Surrogate-model predictions for materials that may not exist (not calculations):

| compound | theory | remark | n-type SBH [eV] |
|---|---|---|---|
| titanium disilicide (010) [Cmcm] contact on orthorhombic BaCu2S2 (100) | ML-r²SCAN+rVV10 with HSE06 band edges | this method failed a lab check | 1.05 |
| hexagonal Ti2GaC (0001) contact on tetragonal BaAl2Te4 (100) | ML-r²SCAN+rVV10 with HSE06 band edges | this method failed a lab check | 0.56 |